Neural-network predictions.

CdBrCl (R3m), (11-20) surface by ML-r²SCAN+rVV10 -> surface energy 0.35 J m-2
CoGa6YZn7 (Pm), (20-1) slab by ML-r2SCAN -> WF 4.22 eV
CaGe2O5 (Pnma), O-site C (CO) by ML-HSE06 (remark: further charges may be stable) -> charge-state transition level (+1/0) referenced to the VBM 2.98 eV
O7Pd16 (I-43m) by ML-r2SCAN -> average linear thermal expansion coefficient at room temperature 8.4 ×10⁻⁶ K⁻¹
Sc3AlP4 (I-42m), Al migration by the interstitial mechanism, charge: 3, path: the easiest by ML-HSE06 on a learned potential's paths -> diffusion barrier 0.95 eV
amorphous La0.8Ba0.2O1.4 on GaN by ML-r²SCAN with hybrid band edges (remark: a learned potential made the glass; this method failed a lab check) -> conduction band step from GaN to La0.8Ba0.2O1.4 1.52 eV
BiNNi3 (P4/mmm) by ML-r2SCAN -> electrical resistivity at 300 K 35.3 μΩ cm
CaO8Zn4 (P21/c) by ML-r²SCAN+U -> G 38.6 GPa